All results below come from a machine-learned surrogate that estimates what the named method would give; none is a calculation or measurement. Some random noise has been added.

Note that the ML-estimated r2SCAN+rVV10 separation energy per unit area (after relaxation, impurity kept on the side that minimizes the energy) for the Ag(111)/SnO2(100) (rutile type) stack with a sheet density of 1.2e15 boron atoms per cm² between the layers (remark: this method failed a lab check: a work of adhesion's change between two substrates) is about 1.5 J m⁻².
For the relaxed work of adhesion of the interface between Cr(110) and Si2N2O(110) (sinoite type) containing carbon impurities at 2.6e14 cm⁻² (remark: not checked against measurements), ML-estimated r2SCAN yields 1.7 J m⁻².
With ML-estimated r2SCAN+rVV10, the work of adhesion (energy per area to part the interface into relaxed surfaces, leaving the impurity where the energy is lower) for Al3Sc(111) in contact with AlF3(01-12) (rhombohedral trifluoride type) across an interface containing sulfur at an areal density of 6.2 nm^-2 (remark: this method failed a lab check: a work of adhesion's change between two substrates) is 0.4 J m⁻².
For CoAl(110)/TiSi2(001) (C54 structure) with 6.4 fluorine atoms per square nanometre between film and substrate (remark: not checked against measurements), we find the ML-estimated r2SCAN work of separation to be 1.0 J m⁻².
The value we adopt for the ML-estimated r2SCAN+rVV10 separation energy per unit area (after relaxation, impurity kept on the side that minimizes the energy) of a film of Pd(001) on CaO(001) (rock salt type) with boron at a coverage of 1/2 ML at the interface (remark: this method failed a lab check: a work of adhesion's change between two substrates) is about 2.09 J m⁻².
Property: work of separation; system: the Cr(110)-on-Sn-terminated Zr2SnC(0001) (211 MAX type) interface carrying 2.0 hydrogen atoms per square nanometre (remark: not checked against measurements); ML-estimated r2SCAN value: about 2.9 J m⁻².
This section concerns Tl(0001) deposited over a sheet density of 9.7e14 chlorine atoms per cm² on NbB(111) (CrB type) (remark: not checked against measurements), whose separation energy per unit area (after relaxation, impurity kept on the side that minimizes the energy) in ML-estimated r2SCAN is 0.2 J m⁻².
Note on a layer of Sn(100) on a substrate of TiSi2(010) (C54 structure) with a sheet density of 4.9e14 nitrogen atoms per cm² sandwiched between them (remark: this method has passed no lab check, and failed one on pairs that react): work of separation after relaxation with ML-estimated r2SCAN+rVV10 is 1.11 J m⁻².
Our ML-estimated r2SCAN+rVV10 estimate of the work of separation after relaxation for Pt(001) deposited over a sheet density of 1.1e15 carbon atoms per cm² on Si3N4(0001) (β-silicon nitride structure) (remark: this method failed its lab check) is 3.42 J m⁻².
In the case of the Ag(111)-on-Mo5Si3(101) (W5Si3 type) interface carrying 2.9 atoms/nm² of magnesium (remark: not checked against measurements), the work of adhesion (energy per area to part the interface into relaxed surfaces, leaving the impurity where the energy is lower) from ML-estimated r2SCAN is 2.2 J m⁻².
In the ML-estimated r2SCAN+rVV10 description of Pt(111)/SiO2(101) (α-cristobalite structure) with sulfur at 1/3 monolayer coverage between film and substrate (remark: this method failed a lab check: a work of adhesion's change between two substrates), the relaxed work of separation is about 0.25 J m⁻².
If you need the relaxed work of separation (impurity left on the energetically preferred surface) for the Ga(010)/SiC(11-20) (4H structure) boundary decorated with 11.2 atoms of nitrogen per square nanometre (remark: not checked against measurements), ML-estimated r2SCAN gives 2.05 J m⁻².
The table lists the ML-estimated r2SCAN work of separation (relaxed, with the impurity staying on whichever surface gives the lower energy) for a layer of AgMg(110) on a substrate of TiSi-terminated Ti5Si3(10-11) (Mn5Si3 type) with 9.0 atoms/nm² of fluorine sandwiched between them (remark: not checked against measurements) as about 1.2 J m⁻².
We report the ML-estimated r2SCAN+rVV10 film-substrate work of separation (including relaxation, with the impurity remaining on the surface where it is more stable) for the Ta(110)/TiB(101) (FeB type) interface after the addition of titanium at an areal density of 2.9 nm^-2 (remark: this method has passed no lab check, and failed one on pairs that react) as 4.50 J m⁻².
